Crystal; Space group; Method; Result
LaCuIr; #74; ML-r2SCAN; lowest plasmon 12 eV
V6ZnCd2O18; #2; ML-r2SCAN; largest atomic moment 0.8 μB
Ir2PtCu2; #166; ML-r2SCAN; estimated band gap with spin-orbit coupling 0.0 eV
Ac2Pt3Ge4; #64; ML-r2SCAN; daylight through a 10 nm film 28 %
Gd3Lu13O24; #5; ML-r2SCAN and HSE06; largest shear thickness coupling k2 0 %
TlBi7Ge6O24; #146; ML-r2SCAN and r2SCAN+rVV10; refractive index 2.1
Na3Li9Co2Br12Cl4; P21; ML-r2SCAN+U and HSE06; highest polar longitudinal frequency 372 cm-1
Ca8RhIn2; C2/m; ML-r2SCAN; highest plasma frequency 2.4 eV